Estimated by a model fitted to DFT

garnet Y3Al5O12, diffusing Pd interstitials in the +1 charge state | ML-estimated r2SCAN | migration barrier: 0.64 eV
SiC, Zr_C-V_C pair, q = +4, 4H | estimated r2SCAN | migration barrier: 4.92 eV
Cu2O [Pn-3m], interstitial W diffusion, cuprite, charge +2 | surrogate r2SCAN | migration energy: 0.91 eV
rutile TiO2, Co_int [+1] | ML-predicted HSE06 | migration barrier: 0.88 eV
ZrSiO4 [I41/amd], Cl migration by the vacancy mechanism, zircon-type, on O's site, paired with a vacancy of O, charge +1 | surrogate r2SCAN | migration energy: 4.2 eV
Al2O3 [R-3c], As migration by the vacancy mechanism, corundum, on O's site, paired with a vacancy of O, charge -1 | ML-estimated HSE06 | migration barrier: 4.81 eV
wurtzite GaN, Fe_Ga with a neighbouring V_Ga with charge -1 | ML-estimated HSE06 | migration enthalpy: 2.51 eV
AlAs, Si_i [-2], zinc-blende | ML-predicted r2SCAN | activation energy for migration: 0.99 eV